Surrogate-model predictions for real and hypothetical materials (not simulated directly):

monoclinic GdYCu6Se6 (gadolinium yttrium copper selenide) in C2/m, (110) face / ML-r²SCAN / ionization energy: 4.88 eV
Bi3O2Se3 in I4/mmm, O migration by the vacancy mechanism, charge: -2, path: the easiest / ML-r²SCAN+rVV10 on a learned potential's paths / migration barrier: 0.38 eV
BaxPb1−xZrO3 (x = 0.5)/KNbxSb1−xO3 (x = 0.75) interface on a (001) NdScO3 substrate / an ML model of a dielectric-dependent hybrid + spin-orbit coupling (remark: this method failed a lab check) / electron barrier from the first layer into the second: -1.74 eV
P6_3/mmc Ta3AlC2 (0001)/R-3m KSmS2 (10-14) / ML-r²SCAN+rVV10 (remark: this method failed a lab check) / work of separation: 1.51 J/m²
two-layer AlO(OH) / ML-r²SCAN+rVV10 (remark: this method failed a lab check) / work of separation: 0.931 J/m²
monoclinic CaAlF5 (calcium pentafluoroaluminate) in C2/c, point defect Fe_Al / ML-HSE (remark: further charges may be stable) / transition level above valence band (0/-1): 5.65 eV
Ni (111) deposited on CaTiO3 (001) / ML-r²SCAN+rVV10 with HSE06 band edges / electron barrier: 0.29 eV
BaLu–amorphous Al2O3 interface / ML-r²SCAN (remark: a learned potential made the glass) / unrelaxed work of separation: 2.63 J/m²
monoclinic O15Sr6TeW2 in Cc / ML-r²SCAN (remark: without LO-TO splitting) / highest zone-center phonon: 872 cm⁻¹
orthorhombic RbCdAuSe2 (rubidium cadmium gold selenide) in Cmme, (201) face / ML-r²SCAN+rVV10 / ionization energy: 4.75 eV
Pa-3 PdSb2 (110)/I4/mcm Nb5Si3 (101) / ML-r²SCAN+rVV10 (remark: this method failed a lab check) / work of separation: 2.84 J/m²
trigonal Li7ScTi2P6 (lithium scandium titanium phosphide) in P-31m, neutral point defect v_P, P-rich conditions / ML-r²SCAN / formation energy: 2.66 eV
amorphous Ga46Co35Sn19 oxide / ML-r²SCAN with HSE06's shift (remark: a learned potential made the glass; this method failed a lab check) / predicted Tauc gap: 3.27 eV
orthorhombic F13Ge2NaRb4 in Pmn2_1 / ML-r²SCAN / electron effective mass: 0.66 electron masses
tetragonal Th2TiFe7Cu3 intermetallic in P4/nmm, (001) face / ML-r²SCAN / work function: 3.46 eV
cubic Y3ScO6 (yttrium scandium oxide) in Ia-3, point defect Ti_Y / an ML model of the study of a defect (r²SCAN, against HSE06's band edges) (remark: further charges may be stable) / defect's formation energy in mid-gap, under the growth that favours it: -0.48 eV